Machine-learning estimates for known or invented materials (not simulated directly).

Task: estimate the ML-DD-r2SCANH with spin-orbit coupling result for triclinic BeCd8Mg7Se8Te8 (P1).
Answer: predicted energy band gap 2.42 eV

Q: What does ML-r2SCAN with hybrid band edges give for amorphous Si0.6Ti0.4O1.71N0.19 on GaN (remark: a learned potential made the glass; this method failed a lab check)?
A: The conduction band offset (CBO, barrier for electrons) is 1.73 eV.